Approximate values: calculated results with some random noise added.

For Sb for Si in plane 2 (site 2, with 2 Ge and 2 Si as neighbours) at a contact of amorphous Ni0.50(Si,Ge)0.50 on Si0.5Ge0.5, sample 1, approximate r2SCAN (VASP, relaxed) gives the change in electron barrier height (ΔΦ_B,n) as -0.25 eV.
What does approximate r2SCAN+rVV10 with HSE06 band edges give for the CBM of WSeS relative to PtTe2 of WSeS on PtTe2? about -0.13 eV.
With approximate r2SCAN with HSE06 band edges, the hole Schottky barrier for a dinickel silicide contact to zinc oxide (0001) (remark: this method failed its lab check) is 3.41 eV.
For the work of separation with slabs frozen at the interface geometry of the a-Al2O3–largely disordered CdZr interface, with 7 interfacial O atoms per nm² (remark: a learned potential made the glass), approximate r2SCAN yields 2.61 J m-2.
For the cubic zinc gallate (111)/hexagonal InGaO3 (0001) interface, approximate r2SCAN+rVV10 with HSE06 band edges gives the CBM of ZnGa2O4 relative to InGaO3 as about 1.30 eV.
The short answer is that the approximate r2SCAN Gibbs energy of GB segregation for Ca-doped Cu at 550 K is -1.5 eV.
For Br as an interstitial at the interface of Si0.5Ge0.5 on Si(111) (1.95×10¹⁴ per cm²) (remark: another sort of site lies lower; the alloy is an ordered stand-in), we find the approximate r2SCAN site energy w.r.t. the main interface site (substitutional, bulk-like Si) to be about -0.99 eV.
Density functional theory with approximate r2SCAN puts the CBM of Ge relative to Si for the Ge/Si(001) interface at 0.24 eV.
Result for monolayer HfSeS stacked on monolayer WTeSe (remark: this method failed a lab check: barrier for holes), approximate r2SCAN+rVV10 with HSE06 band edges level, VBM of WTeSe relative to HfSeS: 0.9 eV.
Q: What is the approximate r2SCAN+rVV10 W_sep for P3121 AlPO4(10-10) on P3121 GeO2(10-10)? A: about 1.51 J m-2.
